Approximate values from a learned model for known or invented materials (not simulated directly).

Within ML-DFT (r2SCAN), Mn2Pd9Tl (P4/mmm, tetragonal) is found to have an imaginary part of the interband dielectric function at 0.75 eV of 51.1.
CsSn6Te8 (Immm, orthorhombic) was studied in ML-r2SCAN+rVV10, where its imaginary part of the interband dielectric function at 0.75 eV equals 9.5.
Within ML-DFT (r2SCAN), Hf2MgZr4 (Cmmm) is found to have an imaginary part of the interband dielectric function at 0.75 eV of 57.
La2RhN (Cmcm) was studied in ML-DFT (r2SCAN), where its imaginary part of the interband dielectric function at 0.75 eV equals 21.9.